ML estimates for real and hypothetical materials (not first-principles results):

compound; symmetry; functional; C44 [GPa]
C2AsN3Cl4; Cmcm; ML-r²SCAN+rVV10; 4.2
monoclinic Nb8H4ClN2OTl; P21/c; ML-r²SCAN+rVV10; 52.6